Q: What does ML-DFT (r2SCAN) give for the (20-21) surface of CoMn3 in P63/mmc?
A: The work function is 4.39 eV.

Task: estimate the ML-DFT (r2SCAN) result for a (10-11) slab of Th2Zr17Mn2Fe4 intermetallic in R-3m.
Answer: work function 3.40 eV